Estimates for ideal, clean interfaces

| compound | theory | remark | result |
|---|---|---|---|
| P63/mmc Ti2AlN(10-10) covered by P63/mcm Ti5Si3(10-11) | ML-predicted r²SCAN+rVV10 | - | separation work 2.33 J/m2 |
| Pnnm CaCl2(100) covered by P4/nmm BaHCl(001) | ML-predicted r²SCAN+rVV10 | - | separation work 0.24 J/m2 |
| P63/mmc Ti3AlC2(0001) on P6/mmm NbB2(10-11) | ML-predicted r²SCAN+rVV10 | - | separation work 4.4 J/m2 |
| Pm-3m CoAl(111) on Pnma YCuS2(001) | ML-predicted r²SCAN+rVV10 | this method failed a lab check: work of separation | separation work 1.6 J/m2 |
| R-3m YOF(0001) covered by P63/mmc LiNbO2(0001) | ML-predicted r²SCAN+rVV10 | - | separation work 0.6 J/m2 |
| Ir(001) on NiGe(111) (MnP structure) | ML-predicted r²SCAN+rVV10 | this method has passed no lab check, and failed one on pairs that react | ideal work of separation (W_sep) 4.33 J/m2 |
| Fm-3m MgO(100) covered by R-3m B6As(10-11) | ML-predicted r²SCAN+rVV10 | - | separation work 0.42 J/m2 |
| P63/mmc WB2(0001) on P-3m1 La2O2S(01-11) | ML-predicted r²SCAN+rVV10 | this method failed a lab check: work of separation | separation work 1.71 J/m2 |
| Fm-3m Cu(110) covered by P42/mnm MoO2(100) | ML-predicted r²SCAN+rVV10 | - | separation work 1.2 J/m2 |
| Pm-3m NbO(100) covered by P6/mmm ThNi2(0001) | ML-predicted r²SCAN+rVV10 | - | separation work 4.19 J/m2 |
| Fm-3m TaN(100) covered by P63/m Nb3S4(10-10) | ML-predicted r²SCAN+rVV10 | - | separation work 1.88 J/m2 |
| Pnma CuSbS2(001) covered by C2/m Al2O3(100) | ML-predicted r²SCAN+rVV10 | - | separation work 0.39 J/m2 |